Approximate values from a learned model for known or invented materials (not calculations)

crystal	symmetry	case	method	remark	result
cubic Sn2ZnSe4	Fd-3m, no. 227	-	ML-DFT (PBEsol)	-	intrinsic resistivity at 300 K 84 μΩ·cm
orthorhombic Ga4Pt2ScY	Amm2, no. 38	-	ML-DFT (r2SCAN)	-	bulk elastic modulus 123 GPa
cubic SrTe (100) on top of cubic Si (110)	-	-	ML-r2SCAN+rVV10 with HSE06 band edges	-	valence band offset E_v(SrTe) − E_v(Si) -0.91 eV
NdAl31Sb16P16	C2	-	ML-HSEsol	4f levels left out	predicted E_g 1.63 eV
tetragonal Ni8Al2TaHfCa15Sr6 (100) surface	P4mm, no. 99	-	ML-DFT (r2SCAN)	-	*NH2 adsorption energy ΔE from r2SCAN -1.60 eV
VS3 homobilayer	-	-	ML-r2SCAN+rVV10	this method failed a lab check	ideal work of separation 0.343 J m-2
hexagonal AlN	P63mc, no. 186	Nb dopant on an Al site (Nb_Al)	ML-PBE0	further charges may be stable	acceptor level (-/0) above E_v 5.35 eV
MoTa/a-HfO2 interface	-	-	ML-DFT (r2SCAN)	a learned potential made the glass; this method failed a lab check	gate electrode EWF 3.80 eV
TaTe3 homobilayer	-	-	ML-r2SCAN+rVV10	this method failed a lab check	ideal work of separation 0.404 J m-2
amorphous Zr0.7La0.3O1.85 on GaN	-	-	ML-r2SCAN with hybrid band edges	a learned potential made the glass; this method failed a lab check	conduction band offset E_c(Zr0.7La0.3O1.85) − E_c(GaN) 1.54 eV
monoclinic MoCs2O2S2	C2/c, no. 15	-	ML-hybrid DFT (HSE06)	-	predicted E_g 3.28 eV
amorphous Ge26Si14As10S50	-	-	ML-r2SCAN+D3	a learned potential made the glass	ΔE_f -0.31 eV atom⁻¹